* Mo5Si3(110)/TaN(10-10) [P-62m] interface: ML-r2SCAN+rVV10 (remark: this method failed a lab check) work of separation per unit area 4.31 J/m²
* Sb2Te2Se(0001)/AgYTe2(001) interface: ML-r2SCAN+rVV10 (remark: this method failed a lab check) work of separation per unit area 0.32 J/m²
* LaRh(010)/Mo(110) interface, lattice match 3: ML-r2SCAN+rVV10 (remark: this method failed a lab check) work of separation per unit area 2.68 J/m²
* P4/nmm LaOF(101) on P41212 SiO2(001): ML-r2SCAN+rVV10 (remark: this method failed a lab check) work of separation per unit area 2.31 J/m²
* HfRu(110)/MgF2(100) interface: ML-r2SCAN+rVV10 (remark: this method failed a lab check) work of separation per unit area 0.98 J/m²
* Fm-3m YN(100) on R-3m NaHoS2(0001): ML-r2SCAN+rVV10 (remark: this method failed a lab check) work of separation per unit area 0.54 J/m²
* Fm-3m Ni(100) on Fm-3m MgO(100): ML-r2SCAN+rVV10 (remark: this method failed a lab check) work of separation per unit area 1.10 J/m²
* rhombohedral LaAlO3(10-14)/CdSnP2(110) interface: ML-r2SCAN+rVV10 (remark: this method failed a lab check) work of separation per unit area 1.14 J/m²
* Fm-3m TiC(100) on P212121 BaGeO3(001): ML-r2SCAN+rVV10 (remark: this method failed a lab check) work of separation per unit area 0.72 J/m²
* LiI(100)/SrWO4(001) interface: ML-r2SCAN+rVV10 (remark: this method failed a lab check) work of separation per unit area 0.66 J/m²
* hexagonal YSi2(10-10)/Ti5Si3(10-11) interface: ML-r2SCAN+rVV10 (remark: this method failed a lab check) work of separation per unit area 3.29 J/m²
* hexagonal Co(0001)/BaSiO3(001) interface: ML-r2SCAN+rVV10 (remark: this method failed a lab check) work of separation per unit area 0.83 J/m²
* P6/mmm ThIr5(10-10) on Pm-3m RuAl(110): ML-r2SCAN+rVV10 (remark: this method failed a lab check) work of separation per unit area 4.50 J/m²
* Imma SiB3(010) on P6/mmm NdGa2(10-11), fit 3: ML-r2SCAN+rVV10 (remark: this method failed a lab check) work of separation per unit area 2.52 J/m²
* Ba3As14(010)/cubic ZnS(110) interface: ML-r2SCAN+rVV10 (remark: this method failed a lab check) work of separation per unit area 0.40 J/m²
* Cu3Au(111)/PbF4(001) interface, lattice match 2: ML-r2SCAN+rVV10 (remark: this method failed a lab check) work of separation per unit area 1.97 J/m²
* Mo2B(001)/YNbO4(22-1) interface, lattice match 2: ML-r2SCAN+rVV10 (remark: this method failed a lab check) work of separation per unit area 2.18 J/m²
* Pnna SnWO4(010) on P213 FeSi(100): ML-r2SCAN+rVV10 (remark: this method failed a lab check) work of separation per unit area 1.29 J/m²
* Ba2ZnAs2(010)/Cs2TeCl6(111) interface: ML-r2SCAN+rVV10 (remark: this method failed a lab check) work of separation per unit area 0.48 J/m²
* NbO(110)/Cu3Al(001) interface, lattice match 4: ML-r2SCAN+rVV10 (remark: this method failed a lab check) work of separation per unit area 2.21 J/m²
* P4/nmm ZrSiSe(001) on R-3c TeO3(0001): ML-r2SCAN+rVV10 (remark: this method failed a lab check) work of separation per unit area 1.80 J/m²
* SiC(110) [F-43m]/RbSmO2(10-14) interface: ML-r2SCAN+rVV10 (remark: this method failed a lab check) work of separation per unit area 1.31 J/m²
* cubic C(100)/TlInSe2(110) interface: ML-r2SCAN+rVV10 (remark: this method failed a lab check) work of separation per unit area 0.77 J/m²
* In(101)/Ti5Si3(0001) interface: ML-r2SCAN+rVV10 (remark: this method failed a lab check) work of separation per unit area 2.50 J/m²
* F-43m CdS(110) on Fm-3m CaO(100), fit 2: ML-r2SCAN+rVV10 (remark: this method failed a lab check) work of separation per unit area 0.51 J/m²
* Bi2O2Te(112)/Li2O(111) interface: ML-r2SCAN+rVV10 (remark: this method failed a lab check) work of separation per unit area 0.59 J/m²
* KYS2(10-14)/Li3NbO4(110) interface, lattice match 2: ML-r2SCAN+rVV10 (remark: this method failed a lab check) work of separation per unit area 0.68 J/m²
* SiO2(110) [I-42d]/XeIF7(112) interface: ML-r2SCAN+rVV10 (remark: this method failed a lab check) work of separation per unit area 1.36 J/m²
* ferroelectric orthorhombic HfO2(210)/Yb(100) interface: ML-r2SCAN+rVV10 (remark: this method failed a lab check) work of separation per unit area 2.23 J/m²
* LiI(100)/NaF(100) interface: ML-r2SCAN+rVV10 (remark: this method failed a lab check) work of separation per unit area 0.27 J/m²
* CrB4(001)/Ag2GeO3(001) interface: ML-r2SCAN+rVV10 (remark: this method failed a lab check) work of separation per unit area 2.92 J/m²
* SrSi6N8(100)/LuMg(110) interface: ML-r2SCAN+rVV10 (remark: this method failed a lab check) work of separation per unit area 3.06 J/m²